Predictions of a model fitted to DFT for possibly hypothetical materials

compound & space group & method & result \\
\hline
AlSn3Mo2Pb6 & P4/mmm, no. 123 & ML-DFT-r2SCAN & resistivity times mean free path 25.2 ×10⁻¹⁶ Ω m² \\
Ca4Sn3Bi2Rh9 & Amm2 & ML-DFT-r2SCAN & absorption of a small sphere in water (400 to 700 nm) 19.9 μm²/μm³ \\
SrZn7Ge2 & I4/mmm, no. 139 & ML-DFT-r2SCAN & Poisson ratio 0.292 \\
HfFe2Se & Cmcm, no. 63 & ML-DFT-r2SCAN & unscreened plasma energy of free electrons 2.26 eV \\